Compound & Space group & System & Method & Result \\
\hline
rhombohedral BaScSn$_5$SbAu$_5$ & R$\bar{3}$m & - & ML-r²SCAN & interband part of Im ε(ω) at a photon energy of 1.5 eV 33 \\
monoclinic vanadia & C2/m & Ti$_{V}$ defect & ML-r2SCAN+rVV10, against HSE06's band edges & depth of the defect's deepest level from the nearer band edge 1.5 eV \\